formula; space group; functional; effective mass (holes) [m₀]
Cd1 Cl6 Rb1 Y1; P312, no. 149; ML-r²SCAN+rVV10; 9.5
Ba1 Cr2 O5 Pb1; P2₁, no. 4; ML-r²SCAN+U; 9.8